Throughout this document, values are a machine-learned model's estimates of what the named functional would produce, not calculations or measurements. Some random noise has been added.

Method: estimated HSE06; property: binding energy (energy released when two neutral defects form a neutral pair); structure: one Hf atom in an interstitial position paired with one Li atom in place of a host La atom at nearest-neighbour distance in hexagonal La2O3; value: 6.94 eV.
For the nearest-neighbour pair of C at a site normally held by O and an interstitial Ti atom in ZnO (P63mc) (remark: all defects neutral), estimated HSE06 gives the binding energy as about 4.2 eV.
We report the estimated HSE06 binding energy (energy released when two neutral defects form a neutral pair) for CeO2 with H substituting for O sitting right next to Co substituting for Ce as about 0.4 eV.
Entry for Ta on the Ga sublattice and Co substituting for Ga in adjacent positions in the Ga2O3 (C2/m) lattice (remark: all defects neutral): estimated HSE06 pairwise binding energy = 0.6 eV.
The estimated HSE06 number for the pair binding energy of zinc-blende CdTe containing substitutional H on the Te site and substitutional Hf on the Cd site as nearest neighbours (remark: all defects neutral) is 0.0 eV.
The estimated HSE06 binding energy (neutral pair relative to its separate neutral parts, positive if bound) for the Bi_Si substitutional defect and Se on the O sublattice in adjacent positions in the HfSiO4 (I41/amd) lattice is 0.4 eV.
As for a defect pair in fluorite CaF2 with the F_i defect next to an extra Co atom between lattice sites (remark: all defects neutral), the defect-defect binding energy with estimated HSE06 comes out at 6.20 eV.
Within estimated HSE06, the neutral-state binding energy for the nearest-neighbour pair of Si on the O sublattice and a single Co interstitial in quartz-type GeO2 comes to 4.38 eV.
Entry for C occupying one F site paired with O occupying one F site at nearest-neighbour distance in fluorite CaF2: estimated HSE06 neutral-pair binding energy = 5.03 eV.
The estimated HSE06 functional places the neutral-pair binding energy for Cu substituting for In and substitutional Pt on the Ga site in adjacent positions in the InGaAs2 (P-4m2) lattice at about -0.2 eV.
For hexagonal La2O3 with the S interstitial sitting right next to a single Zr atom replacing La (remark: all defects neutral), we find the estimated HSE06 pairwise binding energy to be 3.6 eV.
The short answer is that the estimated HSE06 neutral-state binding energy for a complex of an interstitial B atom and an interstitial B atom at nearest-neighbour separation in wurtzite ZnO is 0.3 eV.
Note that the estimated HSE06 binding energy (energy released when two neutral defects form a neutral pair) for bixbyite Sc2O3 with substitutional Br on the O site sitting right next to interstitial Zn is about -0.70 eV.
Turning to bixbyite Sc2O3 containing one C atom in place of a host O atom and one Nb atom in an interstitial position as nearest neighbours (remark: all defects neutral), the estimated HSE06 defect-pair binding energy amounts to 6.1 eV.
For one F atom in an interstitial position and substitutional Pd on the In site side by side in In0.5Ga0.5As, with In and Ga in alternate (001) planes (the real alloy is mostly random), we find the estimated HSE06 pair dissociation energy (energy needed to split the neutral pair into isolated neutral defects) to be about 0.74 eV.
Turning to a pair of adjacent defects in zinc-blende ZnSe comprising interstitial Cr and an interstitial H atom, the estimated HSE06 pairing energy (isolated neutral defects minus neutral pair, positive if bound) amounts to 1.7 eV.
